Estimates, from a fitted model

For each compound: ML-estimated lattice part of the thermal conductivity [W/mK]; ML-estimated hardness [gigapascals]; ML-estimated enthalpy of formation [eV atom⁻¹]; ML-estimated coefficient of linear thermal expansion [10⁻⁶/K]
SmScSb | 4.9 3.49 -1.06 12
Sc₅Se₇ | 3.2 3.52 -1.93 12
Ba₂Ga₂O₃ | 1.8 4.21 -2.24 14
FeTi(NiSb)₂ | 3.5 5.7 -0.41 12
Ca₅Ni₂Sb | 2.2 2.49 -0.44 20
K₃AlSb₂ | 0.66 1.31 -0.54 29
LuRhAu | 3.9 4.93 -0.77 11
ErNi₀.₇₅Pd₀.₂₅Sb | 3.8 5.5 -1.01 12
NbGe₂O | 7.8 5.4 -1.03 11
FeBi₂Te | 1.3 1.22 -0.09 16
Ga2SiSnS6 | 2.1 2.56 -0.78 10
Cu₀.₀₁Bi₂Te₁.₆Se₁.₄ | 0.8 1.00 -0.23 15
Ca₀.₈Ba₀.₂Cu₁.₇₅P₂ | 2.5 4.42 -0.68 16
TaNiS₃ [C2/m, monoclinic] | 4.7 3.78 -0.89 12
Zr₃LaCo₅Dy | 6.1 6.0 -0.31 10
KNiSb | 2.3 2.40 -0.34 26